Approximate values: calculated results with some random noise added.

Approximate DFT (r2SCAN) predicts the unrelaxed work of separation for NiSi/HfSiO4 (remark: a learned potential made the glass) to be about 0.52 J/m².
Within approximate DFT (r2SCAN), the unrelaxed work of separation for AlBa on amorphous ZrO2 (remark: a learned potential made the glass) comes to 2.30 J/m².
With exchange and correlation described by approximate DFT (r2SCAN), the unrelaxed work of separation for crystalline AuRu/HfO2, with 4.5 interfacial O atoms per nm² (remark: a learned potential made the glass) is about 2.18 J/m².
Q: What is the approximate DFT (r2SCAN) unrelaxed work of separation for crystalline Nb3TiC4/ZrO2, with 7 interfacial O atoms per nm² (remark: a learned potential made the glass)? A: about 3.00 J/m².
When 1L-WSSe (Se side down) supported on Sb (0001) is treated with approximate r2SCAN+rVV10, the unrelaxed work of separation is 0.50 J/m².
In the case of 1L-ZrSe2 supported on As (0001), the unrelaxed work of separation from approximate r2SCAN+rVV10 is 0.69 J/m².
Using approximate DFT (r2SCAN), we find that the unrelaxed work of separation for crystalline Mo3Ta on amorphous ZrO2 with 4.5 O/nm² between them (remark: a learned potential made the glass) is 4.16 J/m².
The approximate r2SCAN+rVV10 number for the unrelaxed work of separation of monolayer GeS on Ta(110) (remark: the sheet didn't stay whole) is 5.69 J/m².
